KNa₃Se₂ [C2/m, monoclinic], (001) surface, from the bulk band edges by ML-HSE06 -> E_vac − E_CBM 1.23 eV
La₂LuAg₃O₆ [Fm3̄m, cubic], (110) surface, from the bulk band edges by ML-HSE06 -> E_vac − E_CBM 2.11 eV
CuAlS₂ [P3̄m1, trigonal], (011̄1) surface, from the bulk band edges by ML-r²SCAN -> E_vac − E_CBM 3.79 eV
Nd₃Si₂S₈Cl [C2/c, monoclinic], (111̄) surface, from the bulk band edges by ML-r²SCAN (remark: 4f levels left out) -> E_vac − E_CBM 3.42 eV
Na₃Te₂SbO₆ [C2/m, monoclinic], (101̄) surface, from the bulk band edges by ML-HSE06 -> E_vac − E_CBM 2.20 eV
AgBSe₂ [P1̄, triclinic], (011̄) surface, from the bulk band edges by ML-r2SCAN+rVV10 -> E_vac − E_CBM 4.32 eV
Li2(UO2)2(WO4)3 [P-421m], (001) surface, from the bulk band edges by ML-HSE06 -> E_vac − E_CBM 5.00 eV
MgLu₂O₄ [Pnma, orthorhombic], (001) surface, from the bulk band edges by ML-HSE06 -> E_vac − E_CBM 1.69 eV